# Neural-network predictions for known or invented materials (not simulated directly)

ML-r²SCAN, quasi-harmonic to first order run on TiFeSbO6 [P42nm] finished: r²SCAN orientation-averaged coefficient of linear thermal expansion at 300 K = 5.3 ppm/K